Formula  Space group  System  Method  Remark  Result
AuGePO  I4<sub>1</sub>/acd, #142  P antisite on the O site (PO)  ML-r2SCAN with HSE06 band edges  further charges may be stable  transition level ε(0/-1) measured from the VBM 0.25 eV
InAs0.375P0.3125Sb0.3125/In0.1875Al0.8125As0.6875Sb0.3125 on InP(001)  -  -  ML-HSE06+SOC  this method failed a lab check  valence band discontinuity ΔE<sub>v</sub> (positive if higher in InAs<sub>0.375</sub>P<sub>0.3125</sub>Sb<sub>0.3125</sub>) 0.49 eV
Gd<sub>2</sub>Ir<sub>3</sub>Ru<sub>3</sub>O<sub>12</sub>  Cc, #9  -  ML-r2SCAN meta-GGA  -  electron band mass 8.4 mₑ
RbIO<sub>3</sub>  Pmn2<sub>1</sub>, #31  -  ML-r2SCAN meta-GGA  -  r2SCAN-calculated ε<sub>inf</sub> 3.19
GaPO<sub>4</sub> (01-12) surface  P3<sub>1</sub>21, #152  -  ML-r2SCAN meta-GGA  -  E<sub>vac</sub> − E<sub>VBM</sub> 8.19 eV
melt-quenched amorphous HfO<sub>2</sub>-SiO<sub>2</sub>-Al<sub>2</sub>O<sub>3</sub> (molar ratio 68.4:28:3.6)  -  -  ML-r2SCAN meta-GGA  a learned potential made the glass  DC dielectric constant 12.9
CsKCdBr4  P21/m  -  ML-r2SCAN+rVV10  -  effective mass of a hole (m*<sub>h</sub>) 1.37 mₑ
Y<sub>6</sub>Mg<sub>7</sub>In<sub>2</sub>Fe<sub>3</sub>  P4<sub>2</sub>/mmc, #131  -  ML-r2SCAN meta-GGA  -  estimated energy gap 0.00 eV
HfCr<sub>9</sub>W<sub>3</sub>O<sub>23</sub>  Cc, #9  -  ML-HSE06 hybrid DFT  -  high-frequency relative permittivity 5.88
Pb6ZnTeO10  C2221  -  ML-HSE06 hybrid DFT  -  estimated energy gap 3.14 eV
Fe<sub>2</sub>RuGa (0001) surface  P6<sub>3</sub>/mmc, #194  -  ML-RPBE  -  RPBE adsorption energy of Cl -1.16 eV
Hf<sub>2</sub>MgCdSn<sub>4</sub>S<sub>10</sub>  C2/c, #15  Li-for-Cd substitution (LiCd)  ML-HSE06 hybrid DFT  further charges may be stable  transition level ε(0/-1) measured from the VBM 0.00 eV
MgAl<sub>2</sub>O<sub>4</sub>(111) (Fd-3m) covered by BiNbO<sub>4</sub>(010) (Pnna), coincidence cell 3  -  -  ML-r2SCAN+rVV10  this method failed a lab check  W<sub>sep</sub> 2.79 J m-2
NbCrAl  Amm2, #38  -  ML-r2SCAN meta-GGA  -  compression modulus 138 GPa
Cr(110) on LaGaO3(100) (orthorhombic perovskite structure)  -  -  ML-r2SCAN+rVV10 with HSE06 band edges  -  Schottky barrier to the conduction band 1.34 eV
chalcopyrite AgGaTe<sub>2</sub>  -  neutral Ag vacancy (VAg), Ag-rich chemical potentials  ML-r2SCAN+rVV10  -  formation energy 0.31 eV